Surrogate-model predictions for real and hypothetical materials

We ran ML-r2SCAN on GaO5RhSr2 (100) (space group Cmc21) and found that its surface energy σ is 1.40 J m⁻². We ran ML-r2SCAN on PbS6SnWZr (space group C2) and found that its bulk modulus is 33.5 GPa. We ran ML-r2SCAN on Ni3O16Sr10Te (space group Cm) (remark: without LO-TO splitting) and found that its highest optical phonon frequency at Γ is 650 1/cm. When V2WTe6 (space group C2/m) is calculated with ML-r2SCAN, the bulk resistivity at room temperature is 174 micro-ohm cm. We ran ML-r2SCAN on the (10-11) surface of Li4Cu3Al (space group R3m) and found that its workfunction is 2.90 eV. We ran ML-r2SCAN+rVV10 with HSE06 band edges on Pa-3 CoS2(100) on P-3m1 CaI2(0001) (remark: this method failed a lab check) and found that its Schottky barrier height for electrons is 1.93 eV. When the junction between NaTa0.5Nb0.5O3 and AgNbO3, coherently strained to (001)-oriented La0.5Y0.5Al0.25Lu0.75O3 is calculated with an ML model of a dielectric-dependent hybrid + spin-orbit coupling (remark: this method failed a lab check), the valence band offset Ev(NaTa0.5Nb0.5O3) − Ev(AgNbO3) is -0.70 eV. When the point defect H_i in alpha-AlLi5O4 (under the most favorable growth conditions for the defect) is calculated with ML-r2SCAN with HSE06 band edges (remark: further charges may be stable), the formation energy with the Fermi level at midgap is 1.53 eV. We ran ML-r2SCAN+rVV10 with HSE06 band edges on the orthorhombic IrSi (011)/rhombohedral Te4O9 (0001) interface (remark: this method failed a lab check) and found that its Schottky barrier height for electrons is 0.58 eV. When C in Ni at 850 K is calculated with ML-r2SCAN, the free energy of solute segregation to grain boundaries is -0.79 eV. When amorphous WO3-La2O3-TiO2 (molar ratio 77.2:8.7:14.1) is calculated with ML-r2SCAN (remark: a learned potential made the glass), the total dielectric constant (electronic + ionic) is 12.3. When the point defect V_Sb in AsCsGaK3Sb2 (space group P3m1) is calculated with ML-r2SCAN+rVV10 with HSE06 band edges (remark: further charges may be stable), the E(0/+) - E_VBM is 0.70 eV.